Machine-learning estimates, not calculations

Compound & Symmetry & Case & Theory & Remark & (0/−1) thermodynamic transition level below the conduction band edge [eV] \\
\hline
4H-carborundum & P63mc, no. 186 & substitutional Pd on the Si site adjacent to a vacant C site & estimated hybrid DFT (HSE06) & shallow levels aren't counted & 0.99 \\